# Output of a DFT surrogate for known or invented materials (not simulated directly)

Pr8LuV6Ni2Au3O4 in No. 1 | ML-DFT-r2SCAN | absorption cross section per particle volume (C_abs/V) for a small sphere immersed in water, 400 to 700 nm: 16.8 μm²/μm³